Estimates, from a fitted model

# ML-estimated bandgap [eV]; ML-estimated volume per atom [Å³]; ML-estimated incompressibility [GPa]
YGaZnO4 (yttrium gallium zinc oxide) 4.24, 12.53, 154
In1.8Zn0.2O3 (indium zinc oxide) 3.54, 12.77, 174
Rb6VCr3F20 3.16, 16.01, 27.9
Al0.7B0.3N 5.95, 9.33, 228
NaPtInS4 (sodium platinum indium sulfide) 1.73, 22.0, 43.2
Ta2P2PbO11 3.80, 13.93, 79
Ag2GaAlTe1.2Se2.8 1.99, 25.6, 50
Pd0.92Pt0.08O2 (palladium platinum oxide) 0.75, 10.78, 172
Ca2HgBr5 (calcium mercury bromide) 3.74, 31.7, 19.5
Ga1.42Sb0.58Te0.015 0.62, 23.1, 52
ZrFe0.17Se1.2S0.8 0.66, 22.8, 47.7
ZnAs3Cl5F12 4.86, 18.59, 11.8
KTm5SrO9 (potassium thulium strontium oxide) 5.45, 14.59, 122
NaIn12O20 (sodium indium oxide) 3.76, 12.86, 164
CaTe0.05Se0.95 3.97, 26.3, 52
Te3MoSn 0.27, 28.2, 39.8
cesium selenide 3.26, 44.1, 13.8
Ga0.32In0.68P (gallium indium phosphide) 1.73, 23.7, 74
Eu2H3Br (P-3m1) 1.98, 17.50, 32.3
AgCu0.18In0.82S2 1.47, 22.4, 58
VSbFeO5 1.68, 12.73, 77
LiCa3TiSe3.68Sb0.32 1.16, 23.5, 47.9
Rb2Mo9S10.85Sn0.15 0.84, 21.3, 43.9
Tm2Ti4Co6O17 (thulium titanium cobalt oxide) (P63/mmc) 1.87, 10.65, 171